Every entry in this file is a machine-learned estimate of what the listed functional would return, not a calculated or measured result. Some random noise has been added.

Surrogate HSE06 predicts the complex binding energy (sum of the two neutral formation energies minus that of the neutral pair) for a pair of adjacent defects in Si2N2O (Cmc21) comprising interstitial B and an extra O atom between lattice sites to be 6.2 eV.
Q: What is the surrogate HSE06 complex binding energy (sum of the two neutral formation energies minus that of the neutral pair) for substitutional Hf on the In site with Ta at an interstitial site as its nearest neighbour in crystalline InGaZnO4, with Ga and Zn ordered in rows? A: -0.2 eV.
The entry for a film of Ir(111) on Ru-ended caesium chloride-type RuSi(111) with 2.3 C atoms per square nanometre at the interface (remark: not checked against measurements) records the surrogate r2SCAN work of separation after relaxation as about 2.8 J/m².
Applied to the first-neighbour pair formed by Si on the As sublattice and the La-on-Ga substitution in GaAs (F-43m), surrogate HSE06 gives the pairing energy (isolated neutral defects minus neutral pair, positive if bound) as -0.5 eV.
The predicted relaxed separation energy per unit area for the interface between Mo(110) and N-ended ε-Fe2N-type Ta2N(11-21) containing 5.9 atoms/nm² of H (remark: this method has passed no lab check, and failed one on pairs that react), using surrogate r2SCAN+rVV10, is 2.8 J/m².
The surrogate r2SCAN minimum segregation energy (interface minus semiconductor interior, at the most favourable site) for the F_i defect at the buried interface of ZrVSi-covered SiGe(110) (remark: an idealized interface) is -1.1 eV.
